# Neural-network predictions for possibly hypothetical materials

Zr11AsO24 (space group Pmm2)
functional: ML-r2SCAN+U and HSE06
largest longitudinal piezoelectric voltage constant: 93 mV m/N

In6Ca2RaO12 (space group P-6)
functional: ML-DFT-r2SCAN
largest longitudinal piezoelectric voltage constant: 14 mV m/N

Al3YCaO7 (space group P2_1)
functional: ML-DFT-r2SCAN
largest longitudinal piezoelectric voltage constant: 61 mV m/N

Zn2CdMgSe4 (space group I-42m)
functional: ML-r2SCAN+rVV10 and r2SCAN
largest longitudinal piezoelectric voltage constant: 36 mV m/N

NiScSb (space group F-43m)
functional: ML-DFT-r2SCAN
largest longitudinal piezoelectric voltage constant: 5 mV m/N

YAl3As4O12 (space group Cm)
functional: ML-DFT-r2SCAN
largest longitudinal piezoelectric voltage constant: 95 mV m/N

MgAgHoBr6 (space group P4_2nm)
functional: ML-DFT-r2SCAN
largest longitudinal piezoelectric voltage constant: 36 mV m/N

Ga5P3Se3 (space group Pmm2)
functional: ML-DFT-r2SCAN
largest longitudinal piezoelectric voltage constant: 22 mV m/N

AlGaTe2 (space group P-6m2)
functional: ML-r2SCAN+rVV10 and r2SCAN
largest longitudinal piezoelectric voltage constant: 19 mV m/N

Hg2CdMgSe4 (space group I-42m)
functional: ML-r2SCAN+rVV10 and r2SCAN
largest longitudinal piezoelectric voltage constant: 75 mV m/N

MnNaSF6 (space group P321)
functional: ML-r2SCAN+U and HSE06
largest longitudinal piezoelectric voltage constant: 88 mV m/N

Os3Cu3Mn3Ca3O22 (space group P312)
functional: ML-PBEsol+U
largest longitudinal piezoelectric voltage constant: 11 mV m/N